Machine-learning estimates for real and hypothetical materials (not first-principles results).

When amorphous Al70Zr19N11 oxide is calculated with ML-r2SCAN+rVV10 (remark: a learned potential made the glass), the energy of formation from the elements is -3.19 eV per atom.
When amorphous Hf-Si-Al-O (cation ratio Hf:Si:Al = 51:35:14) is calculated with ML-r2SCAN+rVV10 (remark: a learned potential made the glass), the energy of formation from the elements is -3.36 eV per atom.
We ran ML-r2SCAN+rVV10 on amorphous La76Hf19Ti5 oxide (remark: a learned potential made the glass) and found that its energy of formation from the elements is -3.72 eV per atom.
We ran ML-r2SCAN+rVV10 on amorphous Al52Ti28Co11K9 oxynitride with 50% N (remark: a learned potential made the glass) and found that its energy of formation from the elements is -2.13 eV per atom.
When amorphous lutetium-antimony-tellurium-sulfur (21 at.% Lu, 13 at.% Sb, 9 at.% Te and 57 at.% S) is calculated with ML-r2SCAN+rVV10 (remark: a learned potential made the glass), the energy of formation from the elements is -0.96 eV per atom.
We ran ML-r2SCAN+rVV10 on amorphous Hf-Zn-Al-O (cation ratio Hf:Zn:Al = 60:29:11) (remark: a learned potential made the glass) and found that its energy of formation from the elements is -3.20 eV per atom.
When amorphous Sn-Zn-Ge-O (cation ratio Sn:Zn:Ge = 49:27:24) is calculated with ML-r2SCAN+rVV10 (remark: a learned potential made the glass), the energy of formation from the elements is -1.70 eV per atom.
When amorphous Zr-Mg-O (cation ratio Zr:Mg = 64:36) is calculated with ML-r2SCAN+rVV10 (remark: a learned potential made the glass), the energy of formation from the elements is -3.46 eV per atom.
We ran ML-r²SCAN on amorphous iridium-cobalt-lanthanum-titanium (71 at.% Ir, 12 at.% Co, 11 at.% La and 6 at.% Ti) (remark: a learned potential made the glass) and found that its energy of formation from the elements is -0.22 eV per atom.
When amorphous Zr26Sb9Si5Ga60 is calculated with ML-r2SCAN+rVV10 (remark: a learned potential made the glass), the energy of formation from the elements is -0.31 eV per atom.
When amorphous Si₂₈.₄Al₅.₉Zr₅.₁O₂₉.₇N₃₀.₉ is calculated with ML-r2SCAN+rVV10 (remark: a learned potential made the glass), the energy of formation from the elements is -2.04 eV per atom.
We ran ML-r2SCAN+rVV10 on amorphous gallium-germanium-tellurium (3 at.% Ga, 14 at.% Ge and 83 at.% Te) (remark: a learned potential made the glass) and found that its energy of formation from the elements is 0.06 eV per atom.
We ran ML-r²SCAN on amorphous cobalt-lithium (65 at.% Co and 35 at.% Li) (remark: a learned potential made the glass) and found that its energy of formation from the elements is 0.12 eV per atom.
We ran ML-r2SCAN+rVV10 on amorphous silicon-nitrogen-oxygen (92 at.% Si, 7 at.% N and 1 at.% O, ρ = 2.511 g/cm³) (remark: a learned potential made the glass) and found that its energy of formation from the elements is 0.11 eV per atom.
We ran ML-r2SCAN+rVV10 on amorphous hafnium-nitrogen-hydrogen (19 at.% Hf, 53 at.% N and 28 at.% H, ρ = 1.727 g/cm³) (remark: a learned potential made the glass) and found that its energy of formation from the elements is -1.11 eV per atom.
When amorphous Si-Al-Ti-O (cation ratio Si:Al:Ti = 72:20:8) is calculated with ML-r2SCAN+rVV10 (remark: a learned potential made the glass), the energy of formation from the elements is -3.01 eV per atom.
When amorphous Si43Ge34Nb23 oxide is calculated with ML-r2SCAN+rVV10 (remark: a learned potential made the glass), the energy of formation from the elements is -2.51 eV per atom.
When amorphous iron-lanthanum-cobalt-phosphorus (78 at.% Fe, 12 at.% La, 4 at.% Co and 6 at.% P) is calculated with ML-r²SCAN (remark: a learned potential made the glass), the energy of formation from the elements is 0.03 eV per atom.
When amorphous La-Si-Zr-O (cation ratio La:Si:Zr = 56:39:5) is calculated with ML-r2SCAN+rVV10 (remark: a learned potential made the glass), the energy of formation from the elements is -3.51 eV per atom.
When amorphous Ba₂₄.₁Si₁₉.₈O₄₀.₉N₁₅.₁ is calculated with ML-r2SCAN+rVV10 (remark: a learned potential made the glass), the energy of formation from the elements is -2.63 eV per atom.
When amorphous Nb-Si-Zr-O (cation ratio Nb:Si:Zr = 68:22:10) is calculated with ML-r2SCAN+rVV10 (remark: a learned potential made the glass), the energy of formation from the elements is -2.93 eV per atom.
When amorphous Fe39Ta48P13 is calculated with ML-r²SCAN (remark: a learned potential made the glass), the energy of formation from the elements is -0.07 eV per atom.
We ran ML-r2SCAN+rVV10 on amorphous Zn-doped Lu₂O₃ (16 cation % Zn) (remark: a learned potential made the glass) and found that its energy of formation from the elements is -3.39 eV per atom.
When amorphous scandium-hydrogen (58 at.% Sc and 42 at.% H, ρ = 2.139 g/cm³) is calculated with ML-r2SCAN+rVV10 (remark: a learned potential made the glass), the energy of formation from the elements is -0.45 eV per atom.